Estimates for ideal, clean interfaces

crystal	method	remark	W_sep [J m-2]
orthorhombic PtGe(001) deposited on tetragonal Cu2WS4(001)	surrogate r2SCAN+rVV10	this method failed a lab check: work of separation	0.47
P4/mmm TiAlN2(001) [rock salt (100)] on P4/mmm Ba2Nb5O9(001)	surrogate r2SCAN+rVV10	-	3.18
litharge-structured PbO(001)/CuAu(101) interface	surrogate r2SCAN+rVV10	this method failed a lab check: a work of adhesion's change between two substrates	0.77
cubic CoSi2(110) deposited on cubic FeS2(100)	surrogate r2SCAN+rVV10	this method failed a lab check: work of separation	1.63